These calculated values have been blurred a little, so none is exact.

Entry for C_Ge or C_Si at the Ge/Si0.25Ge0.75(001) heterointerface (sheet concentration of 1.59×10¹⁴ atoms/cm²) (remark: the alloy is an ordered stand-in): approximate HSE06 change in band lineup (Ge minus Si0.25Ge0.75) = about -0.01 eV.
For the Ge/Si(001) heterostructure with an interfacial Ge or Si atom replaced by Mg (sheet concentration of 1.69×10¹⁴ atoms/cm²), the substitutional dopant energy in the sixth silicon atomic layer from the interface, referenced to the primary interface site at the approximate r2SCAN level of theory is about 0.99 eV.
For the valence band offset ΔE_v (positive if lower in PtO2) of a PtO2/HfS3 van der Waals heterostructure (remark: this method failed a lab check: barrier for holes), approximate r2SCAN+rVV10 with HSE06 band edges yields 1.5 eV.
Property: (-1/-2) double acceptor level above the valence band; system: Mg incorporated on the Si sublattice next to Ge incorporated on the Si sublattice in beta-Si3N4 (P6_3/m) (remark: Ge_Si–Mg_Si(-2) is lower with its parts further apart); approximate HSE06 value: about 1.74 eV.
With exchange and correlation described by approximate r2SCAN, the (+4/+2) transition level above the valence band for F incorporated on the O sublattice next to C incorporated on the O sublattice in monoclinic HfO2 is 1.8 eV.
Using approximate HSE06 with spin–orbit coupling, we find that the valence band offset ΔE_v (positive if lower in InAs0.75Sb0.25) for GaSb/InAs0.75Sb0.25 on GaSb(110) is about 0.35 eV.
